{"formula": "Y6CrO12", "sg": "R-3", "case": "neutral Y vacancy, Y-rich", "xc": "ML-r2SCAN meta-GGA", "ΔEf [eV]": 12.25}
{"formula": "NbCoIrGa", "sg": "F-43m", "case": "neutral V_{Ir}, Ir-rich", "xc": "ML-r2SCAN+rVV10", "ΔEf [eV]": 2.50}
{"formula": "La4Zn2O", "sg": "Pbam", "case": "neutral V_{O}, O-rich", "xc": "ML-r2SCAN meta-GGA", "ΔEf [eV]": 6.48}
{"formula": "Pd3Zn", "sg": "I4/mmm", "case": "neutral V_{Zn}, Zn-rich", "xc": "ML-r2SCAN meta-GGA", "ΔEf [eV]": 2.66}